All results below come from a machine-learned surrogate that estimates what the named method would give; none is a calculation or measurement. Some random noise has been added.

Density functional theory with estimated DFT-HSE06 puts the binding energy E$_{b}$ (positive = bound) for neutral pair from neutral constituents for the $\mathrm{Cl_{O}}$–$\mathrm{Zn_{i}}$ center in cubic In$_{2}$O$_{3}$ at -0.7 eV.
For a Ti atom occupying an In lattice site complexed with a N interstitial defect in CuAu-type In₀.₅Ga₀.₅As (alloy in an ordered configuration), the complex binding energy for neutral pair from neutral constituents (energy cost of separating the pair) expected from estimated DFT-HSE06 is 2.3 eV.
Entry for iron at an interstitial site paired with manganese at an interstitial site in InGaZnO4 (indium gallium zinc oxide) (P2/m, alloy in an ordered configuration): estimated DFT-HSE06 binding energy for neutral pair from neutral constituents (energy released on pairing) = 0.7 eV.
Applied to a nearest-neighbor Na_Hf–Se_O pair in monoclinic HfO2, estimated DFT-HSE06 gives the Eb for neutral pair from neutral constituents (positive if bound) as 2.40 eV.
The value we adopt for the estimated DFT-HSE06 binding energy of the complex (energy cost of separating the pair) for neutral pair from neutral constituents of the Se_N–V_N center in wurtzite GaN (P63mc, hexagonal) is 1.06 eV.
Evaluating the binding energy (positive if they attract) (between neutral defects) for a complex of Fe at an interstitial site and Co on a lattice site in diamond (carbon) with estimated DFT-HSE06 gives 4.99 eV.
Evaluating the E<sub>bind</sub> (neutral pair from neutral constituents, isolated defects minus complex) for a complex of a Cl-for-O substitution and a Mn-for-Sc substitution in cubic scandium oxide with estimated DFT-HSE06 gives 1.5 eV.
The estimated DFT-HSE06 functional places the binding energy (positive if they attract) (between neutral defects) for a complex of scandium at the tin position and silver at an interstitial site in α-tin monoxide (P4/nmm) at 0.4 eV.
